A fitted model's guesses for materials that may not exist

Within ML-DFT (r2SCAN), Y2CuZn4Al3 in P-4m2 (remark: probably metallic, and in good metals electrons carry most of the heat) is found to have a minimum lattice contribution to the thermal conductivity of 0.87 W/m-K.
Y3Al3Ag5Pt in R-3m was studied in ML-DFT (r2SCAN) (remark: probably metallic, and in good metals electrons carry most of the heat), where its minimum lattice contribution to the thermal conductivity equals 0.682 W/m-K.
Within ML-DFT (r2SCAN), Cr2NbP in Cmcm (remark: probably metallic, and in good metals electrons carry most of the heat) is found to have a minimum lattice contribution to the thermal conductivity of 1.36 W/m-K.
Within ML-r2SCAN+rVV10, ScTm2Se6 in C2/m (remark: probably metallic, and in good metals electrons carry most of the heat) is found to have a minimum lattice contribution to the thermal conductivity of 0.409 W/m-K.